Estimated by a model fitted to DFT

According to ML-hybrid DFT (HSE06), a Ge-for-Hf substitution neighboring vanadium in an interstitial position in tetragonal HfO₄Si in I4₁/amd has an association energy (Ge(Hf)²⁻ + vanadiumᵢ⁻ → (Ge(Hf)-vanadiumᵢ)³⁻, positive = bound) of 0.94 eV.
According to estimated HSE06, a complex of a single Mo atom replacing Ga and one Fe atom in an interstitial position at nearest-neighbour separation in cubic GaSb (remark: shallow levels aren't counted) has a 0/-1 level relative to the VBM of 0.65 eV.
At the ML-estimated HSE06 level, the nearest-neighbour configuration of a single F atom replacing O and the Al_Sn substitutional defect in α-SnO shows a pair binding energy at total charge +1 of 0.11 eV.
According to ML-estimated HSE06, the K_Ga-Ni_i complex in beta-Ga2O3 has a binding energy (positive if they attract) (between neutral defects) of 5.09 eV.
According to ML-estimated HSE06, Si on the Ga sublattice paired with interstitial Na at nearest-neighbour distance in wurtzite GaN in P63mc has a binding energy (positive if they attract) (Si_Ga(+1) + Na_i(+1) → Si_Ga–Na_i(+2)) of -0.49 eV.
According to surrogate HSE06, substitutional In on the Sc site as a nearest neighbour of Zn occupying one Sc site in bixbyite Sc2O3 (remark: shallow levels aren't counted) has a 0/-1 charge-state transition energy above the VBM of 1.06 eV.
According to ML-r2SCAN, Fe on the Si site paired with a Si vacancy in TiSi2 in Fddd (C54) has an activation energy for migration of 1.3 eV.
At the surrogate HSE06 level, Cd on Si's site next to interstitial H in 4H-SiC (remark: shallow levels aren't counted) shows a (0/-1) level measured from the valence band maximum of 0.67 eV.
At the surrogate HSE06 level, Cl occupying one O site with a single Be atom replacing Zr as its nearest neighbour in monoclinic ZrO2 (remark: shallow levels aren't counted) shows a transition level above valence band (+1/-1) of 1.32 eV.
At the ML-predicted r2SCAN level, P migration by the interstitial mechanism in TiO2 in I41/amd (anatase, charge +3) shows an activation energy for migration of 1.73 eV.
At the surrogate HSE06 level, Hf substituting for Al and Be at a site normally held by Al side by side in α-Al2O3 shows a complex binding energy, Be_Al(-1) + Hf_Al(+1) → Be_Al–Hf_Al(0) of 0.83 eV.
At the ML-predicted HSE06 level, Ge on In's site next to Lu on In's site in zinc-blende InP shows a complex binding energy with E_F at the conduction band's bottom of 0.02 eV.